Estimates, from a fitted model

If I recall correctly, Dy0.05Ce0.95B6.2 has an ML-estimated Young modulus of 290 GPa.
Per our discussion, CuZnRbSe3 has an ML-estimated Young modulus of 38 GPa.
Ca2Ce6Ge8O27 possesses an ML-estimated elastic modulus of 150 GPa.
> what's the room-temperature ML-estimated Young's modulus E of Ti0.54Ta0.38V0.068H0.012C (Fm-3m)?
472 gigapascals
The ML-estimated tensile modulus of Ti0.03V0.97C is generally given as 381 GPa.
Correction: the ML-estimated Young modulus of Ti3Si0.7Ge0.3C2 is 308 gigapascals.